SrGa2HgPbSe6 in P21/m
functional: ML-HSE06
estimated bandgap energy: 2.04 eV

Co4RuSc3 in P4/mmm, (104) surface plane
functional: ML-r²SCAN
WF: 4.05 eV

Sn2TaTi3C2 in P3m1, (0001) surface plane
functional: ML-r²SCAN+rVV10
surface formation energy: 1.97 J m-2

Ba2Si2Ag3IrPt2 in P31m
functional: ML-r²SCAN
shear modulus: 27.7 GPa